Estimated by a model fitted to DFT

Sr2Ta2O7 (010) covered by HfW2 (100) by ML-predicted r²SCAN+rVV10 (remark: this method failed a lab check: work of separation) => work of separation 1.66 J/m²
ZnWO4 (010) covered by rhombohedral Al2O3 (01-12) by ML-predicted r²SCAN+rVV10 => work of separation 1.71 J/m²
BaCO3 (001) covered by Sc2O3 (110) by ML-predicted r²SCAN+rVV10 => work of separation 0.8 J/m²
SiC (110) (F-43m) covered by BaBiO3 (010) by ML-predicted r²SCAN+rVV10 => work of separation 2.66 J/m²
Fm-3m PtIn2(110) on Cmcm NiB(010) by ML-predicted r²SCAN+rVV10 => work of separation 2.22 J/m²
Ca4P2O (001) covered by TiC (100) by ML-predicted r²SCAN+rVV10 (remark: this method failed a lab check: work of separation) => work of separation 0.8 J/m²
ZnO (10-10) covered by Sr2Ge (100) by ML-predicted r²SCAN+rVV10 => work of separation 1.62 J/m²
HfB2 (0001) covered by hexagonal La (0001) by ML-predicted r²SCAN+rVV10 => work of separation 4.21 J/m²
NbFeSb (110) covered by Ni3Ge (110) by ML-predicted r²SCAN+rVV10 (remark: this method failed a lab check: work of separation) => work of separation 4.12 J/m²
CaMg2Bi2 (10-11) covered by LaMg (111) by ML-predicted r²SCAN+rVV10 (remark: this method failed a lab check: work of separation) => work of separation 1.17 J/m²
ScAl3C3 (0001) covered by V3Si (111) by ML-predicted r²SCAN+rVV10 (remark: this method failed a lab check: work of separation) => work of separation 3.08 J/m²
MnGa (001) covered by Hf5Te4 (110) by ML-predicted r²SCAN+rVV10 => work of separation 1.88 J/m²
La2O2Se (0001) covered by Pt (110) by ML-predicted r²SCAN+rVV10 (remark: this method failed a lab check: work of separation) => work of separation 1.72 J/m²
Au (111) covered by PrHg (111) by ML-predicted r²SCAN+rVV10 => work of separation 2.55 J/m²
CuBr (110) covered by CaIn2P2 (10-10) by ML-predicted r²SCAN+rVV10 => work of separation 0.41 J/m²
ZnWO4 (010) (wolframite type) covered by Ag (001) by ML-predicted r²SCAN+rVV10 (remark: this method failed a lab check: a work of adhesion's change between two substrates) => work of separation 0.69 J/m²
P63/mmc LiO(0001) on R-3 CaSnO3(01-12) by ML-predicted r²SCAN+rVV10 => work of separation 1.16 J/m²
P4/mcc NbTe4(111) on Fm-3m Rh(111) by ML-predicted r²SCAN+rVV10 => work of separation 2.38 J/m²
Im-3m Nb(100) on Ccce AuSn4(001) by ML-predicted r²SCAN+rVV10 => work of separation 2.93 J/m²
MgPd (110) covered by Ni3Si (100) by ML-predicted r²SCAN+rVV10 => work of separation 3.38 J/m²
CuBSe2 (110) covered by NiAs (10-10) by ML-predicted r²SCAN+rVV10 (remark: this method failed a lab check: work of separation) => work of separation 0.99 J/m²
FeRh (110) covered by Cu (110) by ML-predicted r²SCAN+rVV10 => work of separation 3.53 J/m²
Si-terminated Ti3SiC2 (0001) (312 MAX type) covered by Cu (001) by ML-predicted r²SCAN+rVV10 (remark: this method has passed no lab check, and failed one on pairs that react) => work of separation 3.35 J/m²
MoP (10-11) covered by Nd (0001) by ML-predicted r²SCAN+rVV10 => work of separation 3.26 J/m²
NaCl (100) covered by BeTe (100) by ML-predicted r²SCAN+rVV10 => work of separation 0.49 J/m²
HfIr3 (110) covered by ThSe (100) by ML-predicted r²SCAN+rVV10 => work of separation 3.59 J/m²
AlF3 (01-12) covered by Lu2Ti2O7 (100) by ML-predicted r²SCAN+rVV10 => work of separation 1.36 J/m²
LaH2 (111) covered by MgAg (111) by ML-predicted r²SCAN+rVV10 => work of separation 1.38 J/m²
Cs (111) covered by Zr3Al3C5 (0001) by ML-predicted r²SCAN+rVV10 => work of separation 0.75 J/m²
Rh (100) covered by HfB2 (11-20) by ML-predicted r²SCAN+rVV10 => work of separation 5.4 J/m²
C-terminated Ti3AlC (111) (antiperovskite type) covered by Pb (111) by ML-predicted r²SCAN+rVV10 (remark: this method has passed no lab check, and failed one on pairs that react) => work of separation 1.79 J/m²
ZnF2 (100) (rutile type) covered by RuAl (110) by ML-predicted r²SCAN+rVV10 (remark: this method has passed no lab check, and failed one on pairs that react) => work of separation 0.94 J/m²